Calculated results with some random noise added

orthorhombic HfO2 [Pca2_1], Sc–H defect pair (Sc_Hf–H_i); approximate HSE06; (+/0) level relative to the valence band maximum 0.95 eV
2H-WSe2 [P63/mmc], Cl on Se's site next to a vacancy of Se; approximate HSE06; pair binding energy (Cl_Se^× + Vac_Se′ → (Cl_Se-Vac_Se)′, energy released on pairing) 0.42 eV
Si, migration of the As_Si–Vac_Si pair, -1 charge state, unpaired electrons: 2; approximate r2SCAN (remark: If the spin changes on the way, to 0 unpaired electrons, the barrier in r2SCAN could be as low as 1.15 eV; If the spin changes on the way, to 0 unpaired electrons, the barrier in HSE06 could be as low as 1.19 eV); three-dimensional migration energy 1.56 eV
α-quartz O2Si, interstitial Cr diffusion, neutral, unpaired electrons: 4; approximate r2SCAN; ΔEm ([0 0 1] direction) 0.77 eV
theta-Al2O3 [C2/m], F–vacancy defect pair (F_O–Vac_Al); approximate HSE06; (0/-) level relative to the valence band maximum 1.54 eV
wurtzite AlN [P63mc], C on N's site next to Li on Al's site; approximate HSE06 (remark: C_N–Li_Al can rearrange into a lower defect); pair binding energy (Fermi energy at the conduction band edge, energy released on pairing) -1.59 eV
MgO [Fm-3m], N on O's site next to a vacancy of Mg; approximate HSE06 (remark: N_O–v_Mg can rearrange into a lower defect); pair binding energy (N_O′ + Vac_Mg′′ → (N_O-Vac_Mg)′′′, energy released on pairing) -1.93 eV
TeZn, interstitial Mg diffusion, +2 charge state; approximate r2SCAN; three-dimensional migration energy 1.03 eV
orthorhombic N2OSi2, interstitial Au diffusion, -1 charge state; approximate r2SCAN; ΔEm ([0 0 1] direction) 0.62 eV
ordered zinc-blende As2GaIn, interstitial P diffusion, +1 charge state; approximate HSE06; Em in the (0 0 1) plane 0.83 eV
rhombohedral FOY, interstitial Ga diffusion, +3 charge state; approximate r2SCAN (remark: In r2SCAN a form with the displaced host atom further from the guest, or the host further rearranged, lies up to 0.4 eV below the lowest compact form; In r2SCAN the search met a form with two or more host atoms on other elements' sites, 2.1 eV under the path's top); Em in the (0 0 1) plane 1.73 eV
tetragonal OSn, interstitial Mn diffusion, +2 charge state, unpaired electrons: 5; approximate r2SCAN; Em in the (0 0 1) plane 0.46 eV
GaN, B–C defect pair (B_Ga–C_N); approximate HSE06 (remark: B_Ga–C_N(+3) has rearranged away from the named sites); (3+/0) level relative to the valence band maximum 1.24 eV
cubic Y2O3 [Ia-3], Zr on Y's site next to Zr on Y's site; approximate HSE06; pair binding energy (neutral pair from neutral constituents, energy released on pairing) 0.4 eV
4H-CSi, N–vacancy defect pair (N_C–Vac_Si); approximate HSE06 (remark: N_C–v_Si can rearrange into a lower defect); (2-/3-) level relative to the valence band maximum 2.7 eV
molybdenite (MoS2) [P6_3/mmc], C–Ti defect pair (C_S–Ti_Mo); approximate HSE06; pair binding energy (neutral pair from neutral constituents, energy released on pairing) 0 eV